formula	symmetry	functional	result
Cr2GeTeO8	Cmmm	ML-r2SCAN+U and HSE06	high-frequency dielectric constant 4.5
AlCd2CuTe4	I-42m	ML-r2SCAN and r2SCAN+rVV10	high-frequency dielectric constant 8
W14O43	P-1	ML-DFT (r2SCAN)	ion-clamped dielectric constant (r²SCAN) 6.1
GaCa2LiS4	P2_1/m	ML-r2SCAN and r2SCAN+rVV10	high-frequency dielectric constant 4.7
Pb4TiCaSe6S	P4/nmm	ML-hybrid DFT (HSE06)	high-frequency dielectric constant 12
Cs2Cd3S4	P42/mcm	ML-r2SCAN and r2SCAN+rVV10	high-frequency dielectric constant 4.5
ZrSc2BaS6	C2/m	ML-DFT (r2SCAN)	high-frequency dielectric constant 5.9
AlBiO3	R3c	ML-hybrid DFT (HSE06)	high-frequency dielectric constant 5.2
Sn2Sr5As6	Pbam	ML-r2SCAN and r2SCAN+rVV10	high-frequency dielectric constant 10
Ru2Mo7Sn8Se11	P3_221	ML-DFT (r2SCAN)	ion-clamped dielectric constant (r²SCAN) 20
FrP4O6I	P6/mmm	ML-r2SCAN and r2SCAN+rVV10	high-frequency dielectric constant 3.5
Sc2ZrO5	P-1	ML-DFT (r2SCAN)	high-frequency dielectric constant 4.5
lead titanate (PbTiO3)	P2_1/m	ML-hybrid DFT (HSE06)	high-frequency dielectric constant 4.7
C6O3N6	P6_3/m	ML-DFT (r2SCAN)	high-frequency dielectric constant 2.6
MnTi2Sb2P6O24	R-3	ML-hybrid DFT (HSE06)	high-frequency dielectric constant 3.3
cesium hexafluorohafnate (Cs2HfF6)	C2/c	ML-r2SCAN0	high-frequency dielectric constant 2.2
InBaNaS3	Cmcm	ML-r2SCAN and r2SCAN+rVV10	high-frequency dielectric constant 4.8
CuV2MnTiBO7	P1	ML-hybrid DFT (HSE06)	high-frequency dielectric constant 5.5
Cr3Ba5O12F	P6_3	ML-r2SCAN+U and HSE06	high-frequency dielectric constant 3.3
GaCs3S3	P2_1/c	ML-DFT (r2SCAN)	ion-clamped dielectric constant (r²SCAN) 3.6
BaB2S3O13	Pnma	ML-DFT (r2SCAN)	high-frequency dielectric constant 2.5
Ti5CaBa4O15	P4/mmm	ML-hybrid DFT (HSE06)	high-frequency dielectric constant 5.3
NiMnGe2O6	R3	ML-HSE06, on the structure from r2SCAN+U	high-frequency dielectric constant 4.0
Mn2CaF6	Pma2	ML-hybrid DFT (HSE06)	high-frequency dielectric constant 2.2